YMg2Rh4Ge (P1); ML-r2SCAN meta-GGA; modulus of rigidity 54 GPa
tetragonal Y₃TiGa₁₂ (P4/mmm), (101) slab; an ML model of the study of adsorption in HSE06 (starting from r2SCAN's structures); CO adsorption energy (HSE06) -1.13 eV